Estimated by a model fitted to DFT

Formula	Case	Functional	Binding energy for C_O(+2) + F_i(-1) → C_O–F_i(+1) [eV]
polar orthorhombic HfO2	C at an O site paired with a F atom at an interstitial site	ML-estimated HSE06	1.88